Machine-learning estimates for known or invented materials:

Q: What does ML-r2SCAN+rVV10 give for amorphous Ge19Se33Te48 (remark: a learned potential made the glass)?
A: The average distance between bonded atoms is 2.566 Å.

Task: estimate the ML-r2SCAN+rVV10 result for non-crystalline Bi0.53Ti0.36Ge0.11Ox (remark: a learned potential made the glass).
Answer: average distance between bonded atoms 2.133 Å

Task: estimate the ML-r2SCAN+rVV10 result for non-crystalline Ta–Si–C–H (7 at.% Ta, 62 at.% Si, 19 at.% C and 12 at.% H, 2.369 g/cc) (remark: a learned potential made the glass).
Answer: average distance between bonded atoms 2.154 Å

Q: What does ML-r2SCAN+rVV10 give for non-crystalline Al-Zr-O-N (cation ratio Al:Zr = 58:42, N/(N+O) = 0.22) (remark: a learned potential made the glass)?
A: The average distance between bonded atoms is 1.987 Å.

Task: estimate the ML-r2SCAN+rVV10 result for non-crystalline Al0.59Zn0.19Ti0.16Ge0.06Ox (remark: a learned potential made the glass).
Answer: average distance between bonded atoms 1.861 Å

Q: What does ML-r2SCAN+rVV10 give for non-crystalline B0.628N0.372:H (22 at.% H, 2.492 g/cc) (remark: a learned potential made the glass)?
A: The average distance between bonded atoms is 1.587 Å.

Q: What does ML-DFT (r2SCAN) give for a-Ti–Ta–B (37 at.% Ti, 26 at.% Ta and 37 at.% B) (remark: a learned potential made the glass)?
A: The average distance between bonded atoms is 2.638 Å.

Q: What does ML-r2SCAN+rVV10 give for non-crystalline Ga–Se (26 at.% Ga and 74 at.% Se) (remark: a learned potential made the glass)?
A: The average distance between bonded atoms is 2.414 Å.

Task: estimate the ML-r2SCAN+rVV10 result for non-crystalline Hf–P–S (61 at.% Hf, 6 at.% P and 33 at.% S) (remark: a learned potential made the glass).
Answer: average distance between bonded atoms 2.863 Å

Q: What does ML-r2SCAN+rVV10 give for non-crystalline Al0.64Sr0.36Ox (remark: a learned potential made the glass)?
A: The average distance between bonded atoms is 2.164 Å.

Q: What does ML-r2SCAN+rVV10 give for amorphous Hf52Al32La16 oxide (remark: a learned potential made the glass)?
A: The average distance between bonded atoms is 2.114 Å.

Q: What does ML-r2SCAN+rVV10 give for non-crystalline B-Al-O-N (cation ratio B:Al = 69:31, N/(N+O) = 0.47) (remark: a learned potential made the glass)?
A: The average distance between bonded atoms is 1.593 Å.